Approximate values from a learned model for known or invented materials

crystal  space group  system  theory  remark  result
rhombohedral Zr2AgGa16  R3m, No. 160  -  ML-r²SCAN, quasi-harmonic to first order  -  αV/3 at 300 K (r2SCAN) 17.8 ×10⁻⁶ K⁻¹
orthorhombic Y3Al5Cu9  Cmcm, No. 63  -  ML-r2SCAN meta-GGA  -  bulk resistivity at room temperature 35.8 uOhm cm
In0.375Al0.375Ga0.25P0.9375Sb0.0625/Ge (substrate: Si(001))  -  -  ML-HSE06+SOC  this method failed a lab check  Ev(In0.375Al0.375Ga0.25P0.9375Sb0.0625) - Ev(Ge) -1.00 eV
monoclinic Ca2IrO4(001)  C2, No. 5  -  ML-r2SCAN meta-GGA  -  surface energy γ 1.01 J m⁻²
monoclinic ThB4O8  C2/c, No. 15  -  ML-r2SCAN meta-GGA  -  formation enthalpy -2.98 eV atom⁻¹
orthorhombic SnGeTe4  Amm2, No. 38  -  ML-r²SCAN+rVV10  -  modulus of elasticity in shear 10.7 GPa
In0.9375Ga0.0625As0.5625P0.4375/InP0.0625As0.9375 (substrate: In0.6875Al0.3125Sb(110))  -  -  ML-HSE06+SOC  this method failed a lab check  Ev(In0.9375Ga0.0625As0.5625P0.4375) - Ev(InAs0.9375P0.0625) -0.04 eV
P-3m1 HfS2(0001) on P-3m1 SrMg2N2(0001), fit 2  -  -  ML-r²SCAN+rVV10 with HSE06 band edges  -  Ev(HfS2) - Ev(SrMg2N2) -1.03 eV
TiRu/CdTe (001) stack  -  -  ML-r2SCAN meta-GGA  -  specific interface energy γi 1.09 J m⁻²
N in Al at 850 K  -  -  ML-r2SCAN meta-GGA  -  free energy of grain boundary segregation -0.32 eV
rhombohedral BiCrNbO6  R-3m, No. 166  -  ML-HSE06 hybrid DFT  -  estimated band gap 0.12 eV
amorphous As–Sb–Se (13 at.% As, 19 at.% Sb and 68 at.% Se)  -  -  ML-HSE06 hybrid DFT  a learned potential made the glass  estimated electronic gap not counting tail states 1.69 eV
MgIn2  P4/nmm  (102) surface  ML-r²SCAN+rVV10  -  E_vac − EF 3.92 eV
rhombohedral YCAl4Ge2  R-3m, No. 166  V_Al^{0}, Al-rich  ML-r2SCAN meta-GGA  -  E_f 1.19 eV
orthorhombic In2Cu2Si  Cmmm, No. 65  -  ML-r²SCAN, from the Fermi surface  -  ⟨ωp⟩ 7.33 eV
tetragonal NaLi2AsSe4  I-42m, No. 121  -  ML-r²SCAN+rVV10  -  formation enthalpy -0.83 eV atom⁻¹